Estimated by a model fitted to DFT

1. Fm-3m Ir(111) on Fm-3m CoSi2(111): surrogate r2SCAN+rVV10 interfacial work of separation 4.54 J/m^2
2. ZnO (10-10) with a Hf (10-10) overlayer: surrogate r2SCAN+rVV10 (remark: this method failed a lab check: work of separation) interfacial work of separation 3.8 J/m^2
3. R-3m SnSb2Te4(0001) on Fm-3m NaCl(110): surrogate r2SCAN+rVV10 interfacial work of separation 0.25 J/m^2
4. PdGa (110) with a tetragonal MoO₂ (100) overlayer: surrogate r2SCAN+rVV10 interfacial work of separation 1.15 J/m^2
5. MgAl₂O₄ (110) with a BiInO₃ (100) overlayer: surrogate r2SCAN+rVV10 interfacial work of separation 2.59 J/m^2
6. Fm-3m TiC(100) on I4/m Ti4O5(100): surrogate r2SCAN+rVV10 interfacial work of separation 3.01 J/m^2
7. I41/amd YSi2(001) on Pnma BaCu2S2(100): surrogate r2SCAN+rVV10 (remark: this method failed a lab check: work of separation) interfacial work of separation 2.04 J/m^2
8. SiC₂N₄ (100) with a PdSb₂ (100) overlayer: surrogate r2SCAN+rVV10 (remark: this method failed a lab check: work of separation) interfacial work of separation 1.03 J/m^2
9. VB (111) with a NiMnSb (100) overlayer: surrogate r2SCAN+rVV10 interfacial work of separation 3.7 J/m^2
10. Fd-3m Fe3O4(100) on Pnnm CaCl2(010): surrogate r2SCAN+rVV10 (remark: this method failed a lab check: work of separation) interfacial work of separation 0.5 J/m^2
11. ZnAs₂ (100) with a PrPt₂ (100) overlayer: surrogate r2SCAN+rVV10 (remark: this method failed a lab check: work of separation) interfacial work of separation 2.04 J/m^2
12. Ce(111) on HfO2(001) (tetragonal zirconia structure): surrogate r2SCAN+rVV10 (remark: this method failed a lab check: a work of adhesion's change between two substrates) interfacial work of separation 1.91 J/m^2
13. I4/mcm Mo5Si3(110) on Pm-3m Ni3Ge(110): surrogate r2SCAN+rVV10 interfacial work of separation 5.08 J/m^2
14. CaCO₃ (0001) with a Cr₂AlC (0001) overlayer: surrogate r2SCAN+rVV10 (remark: this method failed a lab check: work of separation) interfacial work of separation 1.32 J/m^2
15. ε-GaSe (0001) with a BAs (111)A overlayer: surrogate r2SCAN+rVV10 interfacial work of separation 0.28 J/m^2
16. Ag (110) with a LaSb (100) overlayer: surrogate r2SCAN+rVV10 interfacial work of separation 1.25 J/m^2
17. BaSnF₆ (10-10) with a K₃OI (100) overlayer: surrogate r2SCAN+rVV10 interfacial work of separation 0.88 J/m^2
18. TiRe (111) with a ZrSi₂ (001) overlayer: surrogate r2SCAN+rVV10 interfacial work of separation 4.3 J/m^2
19. MgSiN₂ (010) with a CaWO₄ (001) overlayer: surrogate r2SCAN+rVV10 interfacial work of separation 2.36 J/m^2
20. TaGe₂ (10-10) with a SrNbO₃ (100) overlayer: surrogate r2SCAN+rVV10 interfacial work of separation 2.54 J/m^2
21. In (101) with a TmIn₃ (100) overlayer: surrogate r2SCAN+rVV10 interfacial work of separation 1.51 J/m^2
22. P63/mmc AuSn(10-11) on I4/mmm Ba2ZrO4(001): surrogate r2SCAN+rVV10 (remark: this method failed a lab check: work of separation) interfacial work of separation 0.93 J/m^2
23. MgSe (100) with an YIr₂ (110) overlayer: surrogate r2SCAN+rVV10 (remark: this method failed a lab check: work of separation) interfacial work of separation 1.79 J/m^2
24. spinel-structured MgGa₂O₄ (001) covered by Al (111): surrogate r2SCAN+rVV10 (remark: this method failed a lab check: a work of adhesion's change between two substrates) interfacial work of separation 0.73 J/m^2